This document contains no calculations or measurements, only machine-learned estimates of what each named method would give. Some random noise has been added.

The predicted work of adhesion (energy per area to part the interface into relaxed surfaces, leaving the impurity where the energy is lower) for BaF2(111) (fluorite structure) coated with In(101), with F at a dose of 9.1e14 cm^-2 at the boundary (remark: this method failed a lab check: a work of adhesion's change between two substrates), using surrogate r2SCAN+rVV10, is about 0.9 J/m².
For the segregation energy per atom (most stable interface position minus a position inside the semiconductor) for a single Mn interstitial at the boundary between Si(111) and a film of YSb (remark: an idealized interface), the surrogate r2SCAN value is about -1.7 eV.
Checked the surrogate HSE06 defect-pair binding energy (all species neutral, positive for attraction) for the nearest-neighbour configuration of one Te atom in place of a host O atom and an extra Cr atom between lattice sites in TiO2 (I41/amd) and got -0.1 eV.
This section concerns Sb(0001) on monazite-type LaPO4(010) with 9.3 atoms/nm² of O trapped beneath the film (remark: not checked against measurements), whose separation energy per unit area (after relaxation, impurity kept on the side that minimizes the energy) in surrogate r2SCAN is 0.0 J/m2.
Within surrogate HSE06, the binding energy (energy released when two neutral defects form a neutral pair) for SiGe, ordered as zinc blende (the real alloy is random) with Zr at an interstitial site sitting right next to an interstitial C atom comes to 1.8 eV.
The neutral-state binding energy that surrogate HSE06 assigns to the nearest-neighbour configuration of Mg occupying one Al site and Ba at a site normally held by Al in Al2O3 (C2/m) is about 0.30 eV.
